ML estimates:

formula & theory & remark & result \\
\hline
amorphous Sr41Si41V18 oxynitride with 23% N & ML-HSE06 & a learned potential made the glass & predicted E$_g$ (with band tails) 3.7 eV \\
Ge–Sb–Te glass (24 at.% Ge, 9 at.% Sb and 67 at.% Te) & ML-HSE06 & a learned potential made the glass & predicted E$_g$ excluding tail states 1.2 eV \\
amorphous Sb17Te59Se24 & ML-r²SCAN+D3 & a learned potential made the glass & predicted E$_g$ excluding tail states 0.9 eV \\
Al$_{0.57}$Si$_{0.22}$Y$_{0.21}$O$_x$ glass & ML-HSE06 & a learned potential made the glass & predicted E$_g$ (with band tails) 5.5 eV \\
amorphous As13Sb15Ge11Se61 & ML-r²SCAN+D3 & a learned potential made the glass & predicted E$_g$ excluding tail states 1.7 eV \\
amorphous As37Sb23Se40 & ML-HSE06 & a learned potential made the glass & predicted E$_g$ excluding tail states 1.7 eV \\
Ga–As–Te glass (11 at.% Ga, 16 at.% As and 73 at.% Te) & ML-r²SCAN+D3 & a learned potential made the glass & predicted E$_g$ excluding tail states 0.9 eV \\
amorphous Si55Mg45 oxynitride with 24% N & ML-r²SCAN & a learned potential made the glass & predicted E$_g$ (with band tails) 3.4 eV \\
Ga–Ge–S glass (10 at.% Ga, 11 at.% Ge and 79 at.% S) & ML-r²SCAN+D3 & a learned potential made the glass & predicted E$_g$ excluding tail states 1.9 eV \\
amorphous Ta57Si26Ti17 oxide & ML-r²SCAN & a learned potential made the glass & predicted E$_g$ (with band tails) 3.4 eV \\
Ge–Si–Se–S glass (23 at.% Ge, 4 at.% Si, 68 at.% Se and 5 at.% S) & ML-r²SCAN+D3 & a learned potential made the glass & predicted E$_g$ excluding tail states 1.8 eV \\
magnesium silicon tantalum oxynitride glass (Mg$_{0.5}$Si$_{0.36}$Ta$_{0.14}$O$_{1.389}$N$_{0.121}$) & ML-HSE06 & a learned potential made the glass & predicted E$_g$ (with band tails) 4.7 eV \\
amorphous Si73S16Ti11 oxynitride with 14% N & ML-HSE06 & a learned potential made the glass & predicted E$_g$ (with band tails) 3.5 eV \\
silicon tantalum scandium oxynitride glass (Si$_{0.83}$Ta$_{0.11}$Sc$_{0.06}$O$_{1.473}$N$_{0.368}$) & ML-HSE06 & a learned potential made the glass & predicted E$_g$ (with band tails) 3.9 eV \\
Al$_{0.41}$Mg$_{0.25}$Ta$_{0.21}$Si$_{0.13}$O$_x$ glass & ML-HSE06 & a learned potential made the glass & predicted E$_g$ (with band tails) 5.2 eV \\
silicon yttrium oxynitride glass (Si$_{0.63}$Y$_{0.37}$O$_{0.984}$N$_{0.554}$) & ML-HSE06 & a learned potential made the glass & predicted E$_g$ (with band tails) 4.5 eV \\